Predictions of a model fitted to DFT for possibly hypothetical materials (not calculations)

Calculations on platinum diffusion via vacancies in Pt3P4 [Pca21] (path: the easiest) with ML-r2SCAN on a learned potential's paths yield a barrier height for migration of 2.74 eV.